Formula, Space group, Theory, ion-clamped dielectric constant
silver hexafluoroarsenate, "Fm3̄m, no. 225", ML-hybrid DFT (HSE06), 1.9